tetragonal Ti$_2$MoGe$_2$ (P4/mbm) by ML-r2SCAN => Drude plasma frequency 2.40 eV
cubic LiInSn (F$\bar{4}$3m) by ML-r2SCAN => Drude plasma frequency 1.20 eV
hexagonal BiScO$_2$ (P6$_3$/mmc) by ML-r2SCAN+rVV10 => Drude plasma frequency 5.84 eV
tetragonal LuMgPd$_2$ (P4/mmm) by ML-r2SCAN => Drude plasma frequency 6.43 eV